Estimates, from a fitted model

Columns: ML-estimated melting point [K]; ML-estimated volume per atom [Å³ per atom]
F$_2$ | 78.0 15.15
LiSbC2SeS2 | 619 21.6
SmSc0.8Ga0.2Se3 | 1565 23.9
K2Sn(PS3)2 | 832 25.9
KBr$_{0.86}$Cl$_{0.14}$ | 971 35.3
N1 V4 | 2024 11.86
Co3 Pt2 [P$\bar{3}$m1] | 1692 12.90
Zr3Ho5 | 1550 28.2
Ir10 Zr11 | 2527 18.00
La1 Sn2 | 1461 28.6
Nb$_{0.8}$Rh$_{0.2}$ | 2019 17.02
Ba5Ga2Hg2Se10 | 1313 29.5
Fe1 P1 Pt1 | 1324 13.22
As2S2O3 | 480 18.45
Sn2 Zr3 | 2263 22.3
IBr3 [P-1] | 346 35.2